Estimates, from a fitted model

Columns: ML-estimated lattice constant c [Å]; ML-estimated thermal conductivity [W/(m K)]; ML-estimated formation enthalpy [eV/atom]; ML-estimated volume per atom V₀ [Å³]; ML-estimated bulk modulus [GPa]
NTiAl (No. 194) 12.50 22.6 -1.30 11.85 170
LiGeTb (No. 139) 6.09 2.78 -0.76 20.4 64
Ru2As (No. 129) 3.913 6.4 -0.17 14.16 220
YbLiS2 (No. 141) 13.64 2.91 -2.03 19.50 62
CeCoB (No. 131) 6.12 9.4 -0.47 15.15 100
La0.016Lu0.588Sc0.392VBi0.004O4 (No. 141) 6.31 5.9 -3.11 12.67 150
CeAl7Ga3 (No. 167) 11.92 22.4 -0.30 18.40 80
PInTeSe2 (No. 160) 18.86 0.86 -0.30 26.6 31
Ca2CrPdO3 (No. 139) 13.28 2.70 -2.41 13.56 120
Li2Te9Pd14 (No. 87) 5.10 10.2 -0.47 19.08 100